Surrogate-model predictions for possibly hypothetical materials:

crystal; symmetry; system; theory; surface energy [J/m²]
Tm₆Ag₁₆Ta₇ (100) surface; Fm3̄m, cubic; -; ML-DFT-r2SCAN; 1.49
InLi; P4/mmm; (101) surface; ML-DFT-PBEsol; 0.58
Na₄WO₂N₂ (211) surface; P1̄, triclinic; -; ML-DFT-r2SCAN; 0.59
Fe(OBr)Cl (011̄1) surface; R3m, rhombohedral; -; ML-r²SCAN+rVV10; 0.21